Estimates for ideal, clean interfaces

Calculations on tetragonal HfO2(100) covered by monoclinic Pd7Se2(10-1) with surrogate r2SCAN+rVV10 (remark: this method failed a lab check: work of separation) yield a work of separation of 1.23 J/m².